Estimated by a model fitted to DFT

surrogate HSE06 run on HfO2 (Pca21), W on Hf's site next to interstitial Li finished: binding energy (positive if they attract) (W_Hf(+1) + Li_i(+1) → W_Hf–Li_i(+2)) = 0.12 eV
ML-HSE06 run on 4H-silicon carbide (P63mc, hexagonal), pair made of Si-site Bi and a C interstitial (remark: shallow levels aren't counted) finished: transition level above valence band (0/-1) = 1.87 eV